Crystal; Method; Remark; Electron barrier [eV]
monolayer TiS3 on Mo(111); ML-r2SCAN+rVV10 with HSE06 band edges; this method failed a lab check; 0.05